Learned estimates of DFT results for real and hypothetical materials.

ML-r2SCAN run on CaTi2O4 (calcium titanium oxide) in I41/a finished: widest gap in the phonon density of states = 8 cm^-1
ML-r2SCAN run on PtMo3O7 (platinum molybdenum oxide) in P-1 finished: atomic volume = 12 Å^3/atom
ML-r2SCAN run on BaSr5Au4 in C2/m finished: interband ε2 at 2 eV = 7
ML-r²SCAN+rVV10 run on Ni3RuSb4 in C2/m finished: magnetization = 0.02 T
ML-r²SCAN+rVV10 shifted to the HSE06 gap run on C2H6POTaSCl2 in P-1 finished: direct-transition absorption onset at α = 10 × 10⁴ cm⁻¹ = 3.9 eV
ML-r2SCAN run on MgSrPt8B2 (magnesium strontium platinum boride) in P6/mmm finished: elastic constant C12 = 152 GPa
ML-r2SCAN run on Ti3Pd4Sb4 in I-42m finished: m*_DOS,h = 2.6 m_0
ML-r2SCAN run on SrAsO3 in I4/mcm, neutral Va(O) finished: change in total supercell magnetisation on introducing a vacancy = 0.00 μ_B
ML-r²SCAN+rVV10 run on hexagonal Nb2AlC(0001)/rock-salt PaN(110) interface finished: Φ(Nb2AlC) − Φ(PaN) = 2.0 eV
ML-r²SCAN+rVV10 run on Sr3ScHf2Mg6 in Pnma finished: solar absorptivity of the opaque material = 40 %
ML-r2SCAN run on Ag3Rh3SnS8 (silver rhodium tin sulfide) in R-3m finished: E_bind of the hole polaron = 8 meV
ML-r2SCAN run on YCoFeO4 in P21/c finished: highest magnetic moment on any atom = 3.8 μ_B
ML-r2SCAN run on TiMnCoGe (titanium manganese cobalt germanide) in P-62c finished: zero-point vibrational energy = 37 meV atom⁻¹
ML-r2SCAN run on Sr2Ge2Si in I4122 finished: Debye temp. = 291 K
ML-HSE06 + SOC run on In0.1875Al0.0625Ga0.75As/GaAsP (P fraction 0.6875) heterojunction, pseudomorphic on In0.375Ga0.625As(001) finished: predicted band gap of GaAs0.3125P0.6875 = 1.1 eV
ML-r2SCAN run on intermetallic FeRhZnSn in F-43m finished: reflectance at a wavelength of 633 nm = 56 %
ML-r²SCAN+rVV10 run on La4SnAs2 (lanthanum tin arsenide) in I-42d finished: plasmonic figure of merit −ε′/ε″ at 633 nm = 0.0
ML-r2SCAN run on intermetallic Sr2LaIn3 in Cmmm finished: interband ε2 at 5 eV = 4.5
ML-r²SCAN+rVV10 run on tetragonal AlGaAs2(100) [zincblende (110)]/cubic GaSb(110) interface finished: interface dipole potential step ΔV = 0.2 eV
ML-r²SCAN+rVV10 run on RbYCdTe3 in P4212 finished: electron effective mass for density of states calculations = 0.9 m_0
ML-r2SCAN run on Ag2In3TiZr6La3 in R3m finished: T_lum (film thickness 10 nm) = 22 %
ML-r2SCAN run on TeAs9Ir6Se2 in Pmma finished: figure of merit ρ0λ = 38 ×10⁻¹⁶ Ω m²
ML-r2SCAN run on Te5MgZn6 in Immm finished: absorptive part ε2 of the complex permittivity for 633 nm light = 6
ML-r²SCAN shifted to the HSE06 gap run on CsAlMo2O8 (cesium aluminum molybdate) in P-3m1 finished: V-number = 32